TiNb12Ge2B6P3 (P4mm); ML-r2SCAN; density of states at the Fermi energy 0.29 per eV per atom
C17H12BrFSb2O2 (P-1); ML-r2SCAN+rVV10; cohesive energy of the solid 5.1 eV atom⁻¹